formula & space group & method & remark & top optical phonon [cm⁻¹] \\
\hline
UTeO$_6$ & P1 & ML-r2SCAN+U & without LO-TO splitting & 874 \\
Al8P6Te3 & P3m1 & ML-DFT-r2SCAN & without LO-TO splitting & 480 \\
LaAuO$_2$ & Cmcm & ML-DFT-r2SCAN & without LO-TO splitting & 591 \\
scheelite hafnium germanate & - & ML-DFT-HSE06 & without LO-TO splitting & 812 \\